Estimated by a model fitted to DFT

Q: What does surrogate r2SCAN+rVV10 give for iron platinum (101) (P4/mmm) deposited on zirconium monogermanide (010) (Pnma)?
A: The work of separation W_sep is 3.2 J/m2.

Q: What does surrogate r2SCAN+rVV10 give for FeNi3 (111) (Pm-3m) deposited on yttrium hexaboride (111) (Pm-3m)?
A: The work of separation W_sep is 3.1 J/m2.

Q: What does surrogate r2SCAN+rVV10 give for TbHg (100) (Pm-3m) deposited on Ca2ZnN2 (001) (I4/mmm) (remark: this method failed a lab check: work of separation)?
A: The work of separation W_sep is 2.4 J/m2.

Task: estimate the surrogate r2SCAN+rVV10 result for gallium(II) sulfide (0001) (P6_3/mmc) deposited on zirconium trisulfide (001) (P2_1/m).
Answer: work of separation W_sep 0.2 J/m2

Task: estimate the surrogate r2SCAN+rVV10 result for lead fluoride (110) (Fm-3m) deposited on cadmium telluride (110) (F-43m).
Answer: work of separation W_sep 0.2 J/m2

Task: estimate the surrogate r2SCAN+rVV10 result for BaPd (111) (Cmcm) deposited on strontium orthotitanate (001) (I4/mmm) (remark: this method failed a lab check: work of separation).
Answer: work of separation W_sep 0.8 J/m2

Task: estimate the surrogate r2SCAN+rVV10 result for RbHoO2 (0001) (R-3m) deposited on thallium indium ditelluride (110) (I4/mcm).
Answer: work of separation W_sep 0.4 J/m2

Task: estimate the surrogate r2SCAN+rVV10 result for titanium ditelluride (0001) (P-3m1) deposited on La4Ti3O12 (0001) (R-3) (remark: this method failed a lab check: work of separation).
Answer: work of separation W_sep 0.4 J/m2